Machine-learning estimates, not calculations

ML-estimated r2SCAN+rVV10 gives KYS2(0001) (R-3m) on a CuInSe2(101) (I-42d) substrate a work per unit area to separate the interface into two free surfaces of 0.28 J/m2.
ML-estimated r2SCAN+rVV10 predicts that CaSnF6(01-12) (R-3) on a K2S(111) (Fm-3m) substrate has a work per unit area to separate the interface into two free surfaces of 0.32 J/m2.